Rough figures, taken from calculations and perturbed at random

β-Si3N4, Si substituting for N; approximate HSE06; (+1/-1) level measured from the valence band maximum 3.27 eV
alpha-Al2O3, complex of the Zr-on-Al substitution and the La-on-Al substitution at nearest-neighbour separation; approximate HSE06 (remark: some electrons of La_Al–Zr_Al(-2) may be the host's own); thermodynamic charge transition level (-1/-2) from the valence band 8.16 eV
HfO2 (space group Pca21), Ta_Hf substitution beside Si at a Hf site; approximate HSE06 (remark: some electrons of Si_Hf–Ta_Hf(-4) may be the host's own; some electrons of Si_Hf–Ta_Hf(-6) may be the host's own; Si_Hf–Ta_Hf(-6) may not be converged; the host may rearrange around Si_Hf–Ta_Hf(-6); the host may rearrange around Si_Hf–Ta_Hf(-4)); -4/-6 charge-state transition energy above the VBM 5.88 eV
HfZrO4 (space group Pc), complex of La on the Zr site and a H_i interstitial, an ordered alloy; approximate HSE06; transition level above valence band (0/-2) 3.71 eV
C (space group Fd-3m), B_C substitutional defect with one B atom in place of a host C atom as its nearest neighbour; approximate HSE06; transition level above valence band (0/-1) 1.36 eV
β-Ga2O3, nearest-neighbour pair of substitutional Hf on the Ga site and substitutional Ge on the Ga site; approximate HSE06 (remark: at or just beyond a band edge in HSE06); ε(+2/0) referenced to the valence band edge 3.91 eV
monoclinic ZrO2, Cl_O-F_i complex; approximate HSE06; 0/-1 ionization level above the VBM 5 eV
quartz-type GeO2, Hf replacing a Ge atom; approximate HSE06; +1/0 ionization level above the VBM 0.39 eV
α-quartz SiO2, C_Si-F_i complex; approximate HSE06 (remark: C_Si–F_i(+1) can rearrange into a lower defect; C_Si–F_i(0) can rearrange into a lower defect; C_Si–F_i can rearrange into a lower defect); ε(+1/0) above the valence band maximum 1.14 eV
4H-SiC, N_C-V_C pair; approximate HSE06; transition level above valence band (0/-1) 2.19 eV